# Predictions of a model fitted to DFT (not calculations)

Calculations on MgZnC8O8N12Ag20Cl4 in P-1 with ML-HSE06+D3 yield an estimated band gap of 2.36 eV. With ML-DFT-HSE06, we obtain for CsRb4Th2TlBr8Cl8 in Amm2 an estimated band gap of 2.70 eV.